# Learned estimates of DFT results for real and hypothetical materials (not first-principles results)

Q: What does ML-r2SCAN give for Ni3U5 in P63/mcm, no. 193 (remark: without LO-TO splitting)?
A: The highest zone-center phonon is 180 cm⁻¹.

Task: estimate the ML-r2SCAN result for Ca3GeAs8 in R-3, no. 148.
Answer: formation energy -0.6 eV per atom

Q: What does ML-r2SCAN+rVV10 with HSE06 band edges give for an Ag(111) coating on GaN(10−10)?
A: The electron barrier is 1.4 eV.

Q: What does ML-r2SCAN give for InCuCa in P-62m, no. 189?
A: The bulk modulus is 56 GPa.

Task: estimate the ML-r2SCAN+rVV10 result for amorphous TeO2-HfO2-ZnO (28 mol% HfO2 and 18 mol% ZnO, balance TeO2) (remark: a learned potential made the glass).
Answer: Young's modulus 63 GPa

Task: estimate the ML-r2SCAN result for amorphous SiO2/HfO2 with an oxide layer of 50% C and 50% W (remark: a learned potential made the glass; this method failed a lab check; the HfO2 is largely crystalline).
Answer: threshold shift -0.34 V

Task: estimate the ML-r2SCAN with HSE06 band edges result for a NbAu2/CdSe(0001) Schottky contact (remark: this method failed a lab check).
Answer: electron barrier -0.3 eV

Q: What does ML-r2SCAN give for Mg3YAs3 in Ama2, no. 40?
A: The electron effective mass is 0.5 electron masses.

Task: estimate the ML-HSE06 + SOC result for an InAs/MgS0.75Se0.125Te0.125 heterostructure, pseudomorphic on InP(001) (remark: this method failed a lab check).
Answer: electron barrier from the first layer into the second 1.3 eV

Task: estimate the ML-r2SCAN+rVV10 result for amorphous SiO2-GeO2-ZnO (36 mol% GeO2 and 5 mol% ZnO, balance SiO2) (remark: a learned potential made the glass).
Answer: Young's modulus 57 GPa

Task: estimate the ML-r2SCAN+rVV10 with HSE06 band edges result for a film of MgI2(0001) (P-3m1) on AgScSe2(10-10) (P-3m1).
Answer: valence offset (film less substrate) -1.1 eV

Task: estimate the ML-r2SCAN result for Pb5O4 in Pbcm, no. 57.
Answer: formation energy -1.0 eV per atom

Q: What does ML-r2SCAN+rVV10 with HSE06 band edges give for a film of AlP(100) (F-43m) on CdCN2(01-12) (R-3m), lattice match 2?
A: The valence offset (film less substrate) is 0.8 eV.

Q: What does an ML model of a dielectric-dependent hybrid + SOC give for a β-Al0.5In0.25Ga1.25O3/β-(Al0.375Ga0.625)2O3 heterostructure, pseudomorphic on β-Al0.75Ga1.25O3(−201) (remark: this method failed a lab check)?
A: The electron barrier from the first layer into the second is 0.4 eV.

Q: What does ML-r2SCAN give for NiNb2As in P21/m, no. 11?
A: The bulk modulus is 205 GPa.

Q: What does ML-r2SCAN+rVV10 give for a single ruthenium impurity atom in strontium in C2/m, no. 12?
A: The heat of solution from its element is 1.2 eV.